Neither calculated nor measured, every value below is a machine-learned model's estimate of what the named method would find. Some random noise has been added.

This section concerns the 1NN complex of Mn occupying one Si site with a single vanadium interstitial in silicon, whose complex binding energy (sum of the two neutral formation energies minus that of the neutral pair) in ML-HSE06 is 2.8 eV.
Based on ML-HSE06, the neutral binding energy (referenced to the two isolated neutral defects, positive if pairing is favoured) for substitutional As on the Ge site in the first coordination shell of Pd occupying one Ge site in SiGe is estimated at 1.3 eV.
Checked the ML-HSE06 binding energy (energy released when two neutral defects form a neutral pair) for one Pd atom in place of a host Si atom directly beside Sb occupying one Si site in SiGe and got about 1.0 eV.
As for SiGe containing the Si vacancy and As occupying one Ge site as nearest neighbours, the neutral binding energy (referenced to the two isolated neutral defects, positive if pairing is favoured) with ML-HSE06 comes out at about 2.09 eV.
For the capture energy (drop in energy on adding one neutral interstitial to the neutral cluster) of the Hf_i defect bound to the NV complex in Si (Fd-3m), ML-HSE06 yields 4.3 eV.
With exchange and correlation described by ML-HSE06, the neutral-pair binding energy (positive when the pair is more stable than its separate neutral parts) for germanium with Mn at an interstitial site sitting right next to one N atom in an interstitial position is 2.54 eV.
For Cl on a host lattice site immediately neighbouring the C interstitial in germanium, the ML-HSE06 binding energy (energy released when two neutral defects form a neutral pair) is 2.0 eV.
ML-HSE06 puts the pair binding energy (neutral charge states, negative if unbound) for the first-neighbour pair formed by an extra Na atom between lattice sites and Si substituting for Ge in Ge (Fd-3m) at -0.12 eV.
Next is a single Fe interstitial with an extra O atom between lattice sites as its nearest neighbour in Si (Fd-3m) (remark: all defects neutral), where ML-HSE06 puts the pairwise binding energy at 0.4 eV.
As for a defect pair in SiGe with the Li_Ge substitutional defect next to an extra B atom between lattice sites, the neutral-state binding energy with ML-HSE06 comes out at about 5.1 eV.
In ML-HSE06, the trapping energy (energy released when the neutral cluster binds one more neutral interstitial) associated with a dopant-vacancy complex of composition PV in Ge (Fd-3m) with an extra H atom between lattice sites attached is about 2.4 eV.
